Machine-learning estimates, not calculations

Crystal  Theory  Remark  Work of separation (WoS) [J/m^2]
Fd-3m ZrMo2(111) on C2/m Pt3Si(11-1)  ML-r²SCAN+rVV10  -  5.36
Pnma PtSi(101) on Cc Cu2GeSe3(010)  ML-r²SCAN+rVV10  this method failed a lab check: work of separation  1.49
CdGeAs2 (110) (I-42d)/SrF2 (110) (Fm-3m) junction  ML-r²SCAN+rVV10  -  0.55
Ca4Bi2O (001) (I4/mmm)/GaN (110) (F-43m) junction  ML-r²SCAN+rVV10  -  1.54
Co (100) (Fm-3m)/Pt3Ge2 (001) (Pnma) junction  ML-r²SCAN+rVV10  -  2.82
CoSn2 (100) (I4/mcm)/LaZn5 (0001) (P6/mmm) junction  ML-r²SCAN+rVV10  -  1.96
Fd-3m Mg2GeO4(110) on P42/mnm SnO2(100)  ML-r²SCAN+rVV10  -  1.75
I4/m Zr5Te4(100) on P4/mbm Hf3Ge2(100)  ML-r²SCAN+rVV10  -  1.36